Surrogate-model predictions

According to surrogate HSE06, the Cl-C pair (Cl_i–C_Si) in zinc-blende SiC (remark: shallow levels aren't counted) has a transition level above valence band (+1/0) of 2.13 eV.